Estimates for ideal, clean interfaces

{"compound": "film of TaAs₂(201̄) on TiSe(101̄0)", "method": "ML-estimated r2SCAN+rVV10", "ideal work of separation [J/m²]": 1.5}
{"compound": "film of ThTe(110) on MgPd(111)", "method": "ML-estimated r2SCAN+rVV10", "ideal work of separation [J/m²]": 2.4}
{"compound": "P63/mmc Hf3Al3C5(0001) on R-3 MgPSe3(0001)", "method": "ML-estimated r2SCAN+rVV10", "remark": "this method failed a lab check: work of separation", "ideal work of separation [J/m²]": 1.89}
{"compound": "film of ZnSb₂O₆(100) on NaF(100)", "method": "ML-estimated r2SCAN+rVV10", "ideal work of separation [J/m²]": 0.28}
{"compound": "film of Ir(110) on Lu(101̄1)", "method": "ML-estimated r2SCAN+rVV10", "ideal work of separation [J/m²]": 5.59}
{"compound": "film of Ir(100) on Bi₂Al₄O₉(100)", "method": "ML-estimated r2SCAN+rVV10", "remark": "this method failed a lab check: work of separation", "ideal work of separation [J/m²]": 0.74}
{"compound": "RuAl(110) on SnO2-ended BaSnO3(001) (cubic perovskite structure)", "method": "ML-estimated r2SCAN+rVV10", "remark": "this method failed a lab check: a work of adhesion's change between two substrates", "ideal work of separation [J/m²]": 2.18}
{"compound": "film of ZrSi(111) on CuAl(101̄)", "method": "ML-estimated r2SCAN+rVV10", "ideal work of separation [J/m²]": 2.47}